# Predictions of a model fitted to DFT for known or invented materials (not calculations)

Task: estimate the ML-r²SCAN result for Zr₃Al in contact with amorphous HfO₂ (remark: a learned potential made the glass).
Answer: work of separation with slabs frozen at the interface geometry 3.33 J/m2

Q: What does ML-r²SCAN give for crystalline CdNb in contact with amorphous SiO₂ (remark: a learned potential made the glass)?
A: The work of separation with slabs frozen at the interface geometry is 0.84 J/m2.

Q: What does ML-r²SCAN give for Mn₃Pt in contact with amorphous Al₂O₃, with 4.5 O/nm² at the interface (remark: a learned potential made the glass)?
A: The work of separation with slabs frozen at the interface geometry is 2.09 J/m2.

Q: What does ML-r²SCAN give for Zn₃Lu in contact with amorphous Al₂O₃ (remark: a learned potential made the glass)?
A: The work of separation with slabs frozen at the interface geometry is 1.92 J/m2.

Task: estimate the ML-r²SCAN result for Ti3Ca on amorphous HfSiO4 (remark: a learned potential made the glass).
Answer: work of separation with slabs frozen at the interface geometry 2.61 J/m2

Q: What does ML-r²SCAN give for Hf3Ni on amorphous Al2O3 (remark: a learned potential made the glass)?
A: The work of separation with slabs frozen at the interface geometry is 3.68 J/m2.

Task: estimate the ML-r²SCAN result for PtLu in contact with amorphous Al₂O₃ (remark: a learned potential made the glass).
Answer: work of separation with slabs frozen at the interface geometry 2.40 J/m2

Q: What does ML-r²SCAN give for TaPd on amorphous HfO2 with 2 O/nm² between them (remark: a learned potential made the glass)?
A: The work of separation with slabs frozen at the interface geometry is 3.05 J/m2.